Estimated by a model fitted to DFT

- trirutile-type magnesium bismuthate (100)/rhombohedral sodium bifluoride (01-12): ML-estimated r²SCAN+rVV10 work per unit area to separate the interface into two free surfaces 0.94 J m-2
- D019 trititanium aluminide (0001)/rhombohedral MgAl2Se4(0001): ML-estimated r²SCAN+rVV10 (remark: this method failed a lab check: work of separation) work per unit area to separate the interface into two free surfaces 0.75 J m-2
- L12-ordered CuAu3(111)/tetragonal zinc fluoride (101): ML-estimated r²SCAN+rVV10 (remark: this method failed a lab check: work of separation) work per unit area to separate the interface into two free surfaces 0.67 J m-2
- Li(110) on MoB2(01−12) (rhombohedral MoB2 structure): ML-estimated r²SCAN+rVV10 (remark: this method has passed no lab check, and failed one on pairs that react) reversible work per unit area to separate the interface into two free surfaces 2.98 J m-2
- P63/m Nb3Se4(10-10) on P213 ZrOS(110): ML-estimated r²SCAN+rVV10 (remark: this method failed a lab check: work of separation) work per unit area to separate the interface into two free surfaces 1.09 J m-2
- CsCl-type ErMg(110)/orthorhombic nickel monosilicide (001): ML-estimated r²SCAN+rVV10 work per unit area to separate the interface into two free surfaces 3.23 J m-2
- Cmc21 WP2(010) on P-3m1 SiTe2(0001): ML-estimated r²SCAN+rVV10 work per unit area to separate the interface into two free surfaces 0.33 J m-2
- cubic strontium oxide (100)/orthorhombic germanium selenide (001): ML-estimated r²SCAN+rVV10 work per unit area to separate the interface into two free surfaces 0.89 J m-2